# A fitted model's guesses for real and hypothetical materials (not first-principles results)

Formula, Symmetry, Method, Predicted VBM–CBM gap [eV]
Rb2CsPI6, "Fm-3m, #225", ML-HSE06, 2.20
Ba4La2O9, "P21/c, #14", ML-HSE06, 4.44